Estimates for ideal, clean interfaces

At the ML-r2SCAN+rVV10 level, cubic gallium phosphide (110)/Ruddlesden-Popper Ba2ZrS4(001) shows an ideal work of separation of 0.48 J/m^2.

According to ML-r2SCAN+rVV10, cubic Pd16S7(110)/tetragonal HgCdTe2(100) [zincblende (110)] (remark: this method failed a lab check: work of separation) has an ideal work of separation of 1.56 J/m^2.

At the ML-r2SCAN+rVV10 level, P63/mmc Ru(0001) on P6422 TaSi2(0001) shows an ideal work of separation of 5.78 J/m^2.

According to ML-r2SCAN+rVV10, cubic silver phosphate (110)/silicon carbide (110) [F-43m] has an ideal work of separation of 2.58 J/m^2.

At the ML-r2SCAN+rVV10 level, hexagonal nickel nitride (11-21)/orthorhombic vanadium monoboride (001) shows an ideal work of separation of 4.91 J/m^2.

At the ML-r2SCAN+rVV10 level, cubic V3Ge(111)/cubic TmAu(100) shows an ideal work of separation of 3.32 J/m^2.

At the ML-r2SCAN+rVV10 level, F-43m InSb(110) on Pnma BaCu2Se2(001) shows an ideal work of separation of 0.88 J/m^2.

At the ML-r2SCAN+rVV10 level, Ni(001) on MoN(0001) (δ-MoN structure) (remark: this method has passed no lab check, and failed one on pairs that react) shows an ideal work of separation of 3.9 J/m^2.

At the ML-r2SCAN+rVV10 level, Ag(111) on SiC(10−10) (4H structure) (remark: this method failed its lab check) shows an ideal work of separation of 2.09 J/m^2.

According to ML-r2SCAN+rVV10, L12 VRh3(100)/C15 HfMo2(100) has an ideal work of separation of 5.38 J/m^2.

At the ML-r2SCAN+rVV10 level, monoclinic Nb2Se3(10-1)/monoclinic lanthanum niobate (110) (remark: this method failed a lab check: work of separation) shows an ideal work of separation of 0.67 J/m^2.

According to ML-r2SCAN+rVV10, P-4m2 AlGaAs2(100) [zincblende (110)] on P2/c ZnWO4(110) has an ideal work of separation of 1.05 J/m^2.